Rough figures, taken from calculations and perturbed at random.

Density functional theory with approximate HSE06 puts the energy of the Ga-site substitutional defect in the first atomic layer on the GaN side, relative to the primary interface site for scandium substituted for aluminum or gallium at the interface between Al0.25Ga0.75N and the GaN(0001) substrate (sheet concentration of 2.85×10¹⁴ atoms/cm²) at 0.1 eV.
Question: For Be substituting for Al, Ga or In at the In0.5Al0.5P/In0.5Ga0.5P(001) interface (sheet concentration of 1.55×10¹⁴ atoms/cm²), what is the relative energy (Ga site in bulk-like In0.5Ga0.5P vs. main interface site) in approximate HSE06? Answer: about -0.03 eV.
For reference, the approximate r²SCAN relative energy (Si site in bulk-like Si0.75Ge0.25 vs. main interface site) for the Si-on-Si0.75Ge0.25(001) heterojunction with C incorporated on an interfacial Ge or Si lattice site (sheet concentration of 1.66×10¹⁴ atoms/cm²) (remark: the alloy is an ordered stand-in) is about 0.17 eV.
For the ΔE vs. main interface site (Ge site, Ge interior) of Al substituting for Ge at the interface between GaAs and the Ge(001) substrate (sheet concentration of 1.55×10¹⁴ atoms/cm²), approximate r²SCAN yields 0.71 eV.
For the energy of the Si-site substitutional defect in the first atomic layer on the Si0.75Ge0.25 side, relative to the primary interface site for the Si-on-Si0.75Ge0.25(001) heterojunction with Se incorporated on an interfacial Ge or Si lattice site (sheet concentration of 1.66×10¹⁴ atoms/cm²) (remark: the alloy is an ordered stand-in), the approximate r²SCAN value is about 0.04 eV.
Approximate HSE06 relative energy (Ga site in bulk-like In0.25Ga0.75As vs. main interface site) for Fe in place of Ga or In at the interface of In0.25Ga0.75As on GaAs(001) (1.56×10¹⁴ per cm²): -0.05 eV.
Our approximate r²SCAN estimate of the ΔE vs. main interface site (Ge site, Ge interior) for Zn replacing Ge or Si at the interface between Ge and the Si(110) substrate (sheet concentration of 1.59×10¹⁴ atoms/cm²) is -0.10 eV.
With approximate r²SCAN, the relative energy (Si site in bulk-like Si0.75Ge0.25 vs. main interface site) for the Si-on-Si0.75Ge0.25(001) heterojunction with N incorporated on an interfacial Ge or Si lattice site (sheet concentration of 1.66×10¹⁴ atoms/cm²) (remark: another sort of site lies lower; the alloy is an ordered stand-in; a nearly equal site gives another shift) is 0.06 eV.
Going by approximate r²SCAN, the solute energy relative to the main interface site (Ge site, second atomic layer on the Ge side) for substitutional Sn on Ge or Si sites at the Si0.5Ge0.5/Ge(001) interface (sheet concentration of 1.55×10¹⁴ atoms/cm²) (remark: the alloy is an ordered stand-in) should be 0.0 eV.
Within approximate HSE06, the relative energy (Al site in bulk-like In0.5Al0.5As vs. main interface site) for Sc in place of Al or In at the interface of In0.5Al0.5As on InP(001) (1.43×10¹⁴ per cm²) comes to about 0.2 eV.
The energy of an interstitial in bulk Si relative to the main interface site obtained with approximate r²SCAN for Li as an interstitial at the interface of Si0.5Ge0.5 on Si(111) (1.95×10¹⁴ per cm²) (remark: the alloy is an ordered stand-in) is 0.06 eV.
The approximate HSE06 functional places the energy difference ΔE when replacing As in the fourth GaAs atomic layer, measured from the main interface site for substitutional Sb on the As site at the In0.25Ga0.75As/GaAs(001) interface (sheet concentration of 1.56×10¹⁴ atoms/cm²) at about 0.05 eV.
We report the approximate r²SCAN ΔE vs. main interface site (Si site, Si interior) for Ga replacing Ge or Si at the interface between Ge and the Si(001) substrate (sheet concentration of 1.69×10¹⁴ atoms/cm²) as 0.52 eV.
The energy for Si-site substitution in the second Si0.75Ge0.25 atomic layer with respect to the main interfacial site obtained with approximate HSE06 for the Si-on-Si0.75Ge0.25(001) heterojunction with N incorporated on an interfacial Ge or Si lattice site (sheet concentration of 1.66×10¹⁴ atoms/cm²) (remark: another sort of site lies lower; the alloy is an ordered stand-in; a nearly equal site gives another shift) is -0.02 eV.
The approximate r²SCAN functional places the solute energy relative to the main interface site (Ge site, second atomic layer on the Ge side) for interstitial bromine at the interface of germanium grown on (110)-oriented silicon (sheet concentration of 1.59×10¹⁴ atoms/cm²) (remark: another sort of site lies lower) at about -0.37 eV.
In approximate HSE06, the ΔE vs. main interface site (Ge site, Ge interior) associated with N replacing Ge or Si at the interface between Ge and the Si(110) substrate (sheet concentration of 1.59×10¹⁴ atoms/cm²) (remark: another sort of site lies lower) is about 0.60 eV.
For B in place of Ge or Si at the interface of Ge on Si(001) (1.69×10¹⁴ per cm²), we find the approximate r²SCAN solute energy relative to the main interface site (Ge site, second atomic layer on the Ge side) to be about 0.1 eV.
In the approximate HSE06 description of an interfacial Zn_Ge or Zn_Si defect in the Si0.5Ge0.5/Si(110) heterostructure (sheet concentration of 1.19×10¹⁴ atoms/cm²) (remark: the alloy is an ordered stand-in), the energy for Ge-site substitution in the second Si0.5Ge0.5 atomic layer with respect to the main interfacial site is 0.0 eV.
